# Values estimated by a neural network for real and hypothetical materials

Calculations on Ba6NpO8(110) (Fm-3m, cubic) with ML-r²SCAN yield an ionization energy of 1.88 eV.